ML-DFT-r2SCAN predicts that amorphous Fe–Y–Ta alloy (78 at.% Fe, 15 at.% Y and 7 at.% Ta) (remark: a learned potential made the glass; the modulus is about 15% above a fully relaxed glass's) has an elastic modulus of 101 GPa. ML-r²SCAN+rVV10 predicts that a-La–Te–Se–S (17 at.% La, 33 at.% Te, 16 at.% Se and 34 at.% S) (remark: a learned potential made the glass) has an elastic modulus of 26.2 GPa.